Predictions of a model fitted to DFT for possibly hypothetical materials

* Ag3Sn2Ge3P6 [I-43m], C on P's site: ML-r2SCAN with HSE06 band edges (remark: further charges may be stable) transition level above valence band (0/-1) 0.02 eV
* ZrTcGaH2 (112) surface [Cmcm, orthorhombic]: ML-RPBE adsorption energy of N by RPBE -0.60 eV
* C4H3GaF2LiCsSe4 [Pnma, orthorhombic]: ML-HSE06 estimated band gap 3.48 eV
* amorphous Si19Se64Te17: an ML model of a learned potential density 3.86 g/cm³
* SrTiO3/La0.5Y0.5LuO3 interface, strained to SrTiO3 (001): an ML model of a dielectric-dependent hybrid+SOC (remark: this method failed a lab check) hole barrier from the first layer into the second -0.29 eV
* Ag3VS4 [C2/c, monoclinic], F_S, at the chemical potential limit most favorable to the defect: ML-r2SCAN+rVV10 with HSE06 band edges (remark: further charges may be stable) formation energy with Fermi level in mid gap 1.26 eV
* amorphous Hf0.58Al0.28Ta0.14O1.93: ML-r2SCAN with HSE06's shift (remark: a learned potential made the glass; this method failed a lab check) estimated Tauc gap 5.09 eV
* RbAuF6 [P312, trigonal]: ML-HSE06 electronic permittivity 2.24
* RbNbO2F2 [P31m]: ML-r2SCAN+rVV10 estimated band gap 3.67 eV
* Lu3Ti electrode on a-Al2O3: ML-r²SCAN (remark: a learned potential made the glass) unrelaxed work of separation 4.28 J/m²
* La6PdTe2Rh [I4mm, tetragonal]: ML-r²SCAN plasma frequency 2.29 eV
* Sc4NbN5 [Immm, orthorhombic]: ML-r²SCAN shear modulus 179 GPa